Learned estimates of DFT results for materials that may not exist (not simulated directly):

* Sc₆Mn₃NbAlBi₂ (space group #189): ML-DFT (r2SCAN) absorption cross section per unit volume of a small sphere in water from 700 to 1350 nm 5.47 μm²/μm³
* Y2ScGaO (space group P4/mmm): ML-DFT (r2SCAN) absorption cross section per unit volume of a small sphere in water from 700 to 1350 nm 4.21 μm²/μm³
* Sr₂ScPt₄Ga₃ (space group #115): ML-DFT (r2SCAN) absorption cross section per unit volume of a small sphere in water from 700 to 1350 nm 6.28 μm²/μm³
* CuPt6Ga4 (space group P-6m2): ML-DFT (r2SCAN) absorption cross section per unit volume of a small sphere in water from 700 to 1350 nm 5.31 μm²/μm³
* Ca2Pd6Sb (space group C2/m): ML-DFT (r2SCAN) absorption cross section per unit volume of a small sphere in water from 700 to 1350 nm 5.89 μm²/μm³
* AsTiO₃ (space group #63): ML-DFT (r2SCAN) absorption cross section per unit volume of a small sphere in water from 700 to 1350 nm 5.75 μm²/μm³
* Y₄PtSn₈ (space group #25): ML-DFT (r2SCAN) absorption cross section per unit volume of a small sphere in water from 700 to 1350 nm 5.20 μm²/μm³
* ScCo6Zn5 (space group Cmmm): ML-DFT (r2SCAN) absorption cross section per unit volume of a small sphere in water from 700 to 1350 nm 5.11 μm²/μm³
* CaCu₂ (space group #74): ML-DFT (r2SCAN) absorption cross section per unit volume of a small sphere in water from 700 to 1350 nm 5.98 μm²/μm³
* LaCu (space group #221): ML-DFT (r2SCAN) absorption cross section per unit volume of a small sphere in water from 700 to 1350 nm 7.81 μm²/μm³
* Y₃Mg₂Ga (space group #164): ML-DFT (r2SCAN) absorption cross section per unit volume of a small sphere in water from 700 to 1350 nm 4.71 μm²/μm³
* CaBe2Ge2-type BaPt₂As₂: ML-DFT (r2SCAN) absorption cross section per unit volume of a small sphere in water from 700 to 1350 nm 7.47 μm²/μm³